# A fitted model's guesses for known or invented materials

With ML-r2SCAN+rVV10, we obtain for tetragonal La<sub>8</sub>Y<sub>20</sub>Ni<sub>3</sub>S<sub>25</sub> [I4/mmm, No. 139] an energy of cohesion of 5.9 eV per atom.
With ML-r2SCAN, we obtain for hexagonal Zr<sub>6</sub>CuP<sub>2</sub> [P-62m, No. 189] an interband contribution to ε<sub>2</sub> at 3 eV of 13.
Calculations on tetragonal In<sub>3</sub>Au<sub>2</sub>Ga [P4/mmm, No. 123] with ML-r2SCAN yield a Re(ε) at 633 nm of -32.
With ML-r2SCAN with HSE06 band edges, we obtain for a Pt<sub>3</sub>Zn/β-Ga<sub>2</sub>O<sub>3</sub>(001) Schottky junction (remark: this method failed a lab check) a p-type Schottky barrier height of 3.1 eV.
Calculations on hexagonal CoRhGe [P-6m2, No. 187] with ML-r2SCAN yield an energy of cohesion of 4.9 eV per atom.
With ML-r2SCAN, we obtain for hexagonal Ti<sub>3</sub>C<sub>2</sub>Se [P6<sub>3</sub>/mmc, No. 194] a single-crystal elastic constant C13 of 103 GPa.
Calculations on triclinic tristrontium tungstate [P1, No. 1] with ML-r2SCAN+U shifted to the HSE06 gap yield a direct-transition absorption onset at α = 10 × 10⁴ cm⁻¹ of 5.1 eV.
With ML-HSE06, we obtain for Si vacancy in MgZn2Si2O7 [Cmcm] (remark: further charges may be stable) a donor level (+/0) below E<sub>c</sub> of 3.6 eV.